A fitted model's guesses for known or invented materials (not simulated directly):

antifluorite Na2Te(1 1 0) surface, from the bulk band edges | ML-r2SCAN+rVV10 | VBM depth below vacuum 5.00 eV
Ca3MnZnI10 (Ibam) | ML-r2SCAN+rVV10 | ΔE_f -1.36 eV atom⁻¹
InSn(BF4)F2 (C2) | ML-r2SCAN+rVV10 | ΔE_f -2.57 eV atom⁻¹
Er3AsSe2 (P-3m1) | ML-DFT-r2SCAN | G-modulus 49 GPa